Estimates for ideal, clean interfaces

Within ML-predicted r²SCAN+rVV10, V(110)/TiO2-terminated cubic perovskite-structured SrTiO$_3$(001) (remark: this method failed a lab check: a work of adhesion's change between two substrates) is found to have a work of separation of 3 J/m². the Nb$_4$AlC$_3$(0001)/YScO$_3$(100) interface was studied in ML-predicted r²SCAN+rVV10 (remark: this method failed a lab check: work of separation), where its work of separation equals 2.1 J/m². the Co$_2$MnGa(110)/ZnGa$_2$O$_4$(110) interface was studied in ML-predicted r²SCAN+rVV10 (remark: this method failed a lab check: work of separation), where its work of separation equals 2 J/m². Pm-3m PrCd(111) on P-6m2 WN(10-10) was studied in ML-predicted r²SCAN+rVV10, where its work of separation equals 2.2 J/m². Within ML-predicted r²SCAN+rVV10, the Pt$_2$Si(112)/Ta$_2$Si(211) interface is found to have a work of separation of 3.7 J/m². the CoSi$_2$(111)/Cr$_2$AlC(0001) interface was studied in ML-predicted r²SCAN+rVV10, where its work of separation equals 4.5 J/m². the HfGe$_2$(010)/Mo$_2$N(001) interface was studied in ML-predicted r²SCAN+rVV10, where its work of separation equals 3.1 J/m². the Ca(100)/cubic ZnS(100) interface was studied in ML-predicted r²SCAN+rVV10 (remark: this method failed a lab check: work of separation), where its work of separation equals 2.7 J/m². the Cu(111)/Li$_3$Sb(110) interface was studied in ML-predicted r²SCAN+rVV10 (remark: this method failed a lab check: work of separation), where its work of separation equals 1.7 J/m². Within ML-predicted r²SCAN+rVV10, the hexagonal La(0001)/CsHgF$_3$(100) interface (remark: this method failed a lab check: work of separation) is found to have a work of separation of 5.2 J/m². Pm-3m FeRh(111) on P-3m1 CaMg2Sb2(0001) was studied in ML-predicted r²SCAN+rVV10 (remark: this method failed a lab check: work of separation), where its work of separation equals 2.1 J/m². Within ML-predicted r²SCAN+rVV10, the Rb$_2$PtC$_2$(11$\bar{2}$0)/CaCN$_2$(01$\bar{1}$2) interface is found to have a work of separation of 0.5 J/m². Within ML-predicted r²SCAN+rVV10, the IrO$_2$(110)/Y$_4$C$_5$(110) interface is found to have a work of separation of 3.6 J/m². Within ML-predicted r²SCAN+rVV10, the Pd$_3$Sn(110)/YbSi$_2$(10$\bar{1}$1) interface is found to have a work of separation of 3.1 J/m². Within ML-predicted r²SCAN+rVV10, Pnma Pt3Ge2(001) on Im-3m V(111) is found to have a work of separation of 4.1 J/m². R3m MoS2(0001) on P63/mmc SrAgP(0001) was studied in ML-predicted r²SCAN+rVV10, where its work of separation equals 0.8 J/m². the AlGaN$_2$(010) [wurtzite (10-10)]/YCuS$_2$(100) interface was studied in ML-predicted r²SCAN+rVV10, where its work of separation equals 0.7 J/m². W(110)/MnP-structured NiGe(210) was studied in ML-predicted r²SCAN+rVV10 (remark: this method has passed no lab check, and failed one on pairs that react), where its work of separation equals 3.6 J/m². the Pt(100)/YB$_6$(110) interface was studied in ML-predicted r²SCAN+rVV10, where its work of separation equals 4.3 J/m². the TaB$_2$(10$\bar{1}$2)/Mo$_2$GaC(0001) interface was studied in ML-predicted r²SCAN+rVV10, where its work of separation equals 4.5 J/m². the Nb$_2$GaC(0001)/Fe$_4$N(111) interface was studied in ML-predicted r²SCAN+rVV10, where its work of separation equals 5.2 J/m². Within ML-predicted r²SCAN+rVV10, the LaMg$_3$(100)/NbGa$_3$(112) interface is found to have a work of separation of 2.3 J/m². the Cu$_3$Al(021)/ScPt$_3$(100) interface was studied in ML-predicted r²SCAN+rVV10, where its work of separation equals 3.8 J/m². Pm-3m Ni3Ge(111) on Im-3m V(110) was studied in ML-predicted r²SCAN+rVV10, where its work of separation equals 4.9 J/m².